Estimated by a model fitted to DFT

bixbyite In2O3 [Ia-3], hydrogen interstitial next to a sodium interstitial | ML-HSE06 | neutral complex dissociation energy -0.21 eV
Si2N2O [Cmc21], Hf(i) carrying total charge 0, orthorhombic | estimated HSE06 | long-range migration barrier 1.2 eV